* C$_{15}$H$_{11}$Br$_{2}$CuN$_{2}$O in P$\bar{1}$, triclinic: ML-r2SCAN+rVV10 separation between the lowest conduction band and the next one of the same spin 0.1 eV
* V$_{2}$TiO$_{4}$ in Pnma, orthorhombic: ML-r2SCAN+U separation between the lowest conduction band and the next one of the same spin 0.0 eV
* Ag$_{2}$FeO$_{3}$ in P$\bar{1}$, triclinic: ML-r2SCAN+U separation between the lowest conduction band and the next one of the same spin 0.3 eV
* K$_{5}$Mn$_{3}$Tl$_{2}$SbCl$_{22}$ in P$\bar{4}$m2, tetragonal: ML-r2SCAN+U+rVV10 separation between the lowest conduction band and the next one of the same spin 0.6 eV
* Cr2(MoO4)3 in R-3: ML-r2SCAN+U separation between the lowest conduction band and the next one of the same spin 0.0 eV
* Mn$_{5}$Ru$_{2}$O$_{2}$(PO$_{4}$)$_{4}$ in C2, monoclinic: ML-r2SCAN+U separation between the lowest conduction band and the next one of the same spin 0.1 eV
* NaVBe$_{2}$O$_{6}$ in C2/c, monoclinic: ML-r2SCAN+U separation between the lowest conduction band and the next one of the same spin 0.0 eV
* Na6Cr6SiSnSe16 in P-1: ML-r2SCAN meta-GGA separation between the lowest conduction band and the next one of the same spin 0.1 eV
* CaZn$_{14}$NiO$_{16}$ in Pmmm, orthorhombic: ML-r2SCAN+U separation between the lowest conduction band and the next one of the same spin 1.6 eV
* Se16H28CuN2O10S4 in P-1: ML-r2SCAN+rVV10 separation between the lowest conduction band and the next one of the same spin 0.9 eV
* LiBaVF$_{6}$ in C2, monoclinic: ML-r2SCAN+U separation between the lowest conduction band and the next one of the same spin 2.2 eV
* K2IrTe3O12 in C2/m: ML-r2SCAN meta-GGA separation between the lowest conduction band and the next one of the same spin 1.1 eV
* K$_{2}$MnSb$_{2}$Te$_{5}$ in P$\bar{1}$, triclinic: ML-r2SCAN+rVV10 separation between the lowest conduction band and the next one of the same spin 0.1 eV
* RaSr$_{2}$Mn$_{2}$Si$_{4}$O$_{14}$ in C2, monoclinic: ML-r2SCAN+U separation between the lowest conduction band and the next one of the same spin 0.8 eV
* Ba$_{2}$CuMgV$_{2}$F$_{14}$ in C2/c, monoclinic: ML-r2SCAN+U separation between the lowest conduction band and the next one of the same spin 0.0 eV
* TlPdIrF6 in P312: ML-r2SCAN meta-GGA separation between the lowest conduction band and the next one of the same spin 0.0 eV
* RbYMnTe3 in Cmcm: ML-r2SCAN+rVV10 separation between the lowest conduction band and the next one of the same spin 0.0 eV
* NaMnRhF$_{6}$ in P$\bar{3}$1c, trigonal: ML-r2SCAN+U separation between the lowest conduction band and the next one of the same spin 0.0 eV
* Ni$_{2}$V$_{3}$W(CuO$_{4}$)$_{6}$ in R3, rhombohedral: ML-r2SCAN+U separation between the lowest conduction band and the next one of the same spin 0.0 eV
* BaRuV2O8 in P-3: ML-r2SCAN meta-GGA separation between the lowest conduction band and the next one of the same spin 0.1 eV
* NiScNbO6 in P42nm: ML-r2SCAN+U separation between the lowest conduction band and the next one of the same spin 0.0 eV
* La$_{3}$CdCrS$_{7}$ in P2$_{1}$, monoclinic: ML-r2SCAN meta-GGA separation between the lowest conduction band and the next one of the same spin 0.0 eV
* LuMn(CO$_{3}$)$_{2}$ in P$\bar{1}$, triclinic: ML-r2SCAN+U separation between the lowest conduction band and the next one of the same spin 0.2 eV
* LaNiInRuO6 in P2/c: ML-r2SCAN+U separation between the lowest conduction band and the next one of the same spin 0.0 eV
* Co$_{3}$Bi(PO$_{4}$)$_{4}$ in Pm, monoclinic: ML-r2SCAN+U separation between the lowest conduction band and the next one of the same spin 0.1 eV
* K$_{4}$LiFe$_{4}$Cl$_{17}$ in P1, triclinic: ML-r2SCAN+U+rVV10 separation between the lowest conduction band and the next one of the same spin 0.0 eV
* KLiReF6 in P-31c: ML-r2SCAN meta-GGA separation between the lowest conduction band and the next one of the same spin 0.0 eV
* Li$_{7}$TlMo$_{4}$F$_{24}$ in C2/m, monoclinic: ML-r2SCAN+U separation between the lowest conduction band and the next one of the same spin 0.1 eV
* Cu2Ca(PO4)2 in P1: ML-r2SCAN meta-GGA separation between the lowest conduction band and the next one of the same spin 0.1 eV
* Zn$_{3}$Ga$_{2}$Cr$_{12}$S$_{24}$ in I$\bar{4}$m2, tetragonal: ML-r2SCAN meta-GGA separation between the lowest conduction band and the next one of the same spin 0.3 eV
* Ba$_{3}$Pa$_{2}$PuO$_{9}$ in C2/m, monoclinic: ML-r2SCAN+U separation between the lowest conduction band and the next one of the same spin 0.0 eV
* FeGeF$_{7}$ in Pnna, orthorhombic: ML-r2SCAN+U separation between the lowest conduction band and the next one of the same spin 0.0 eV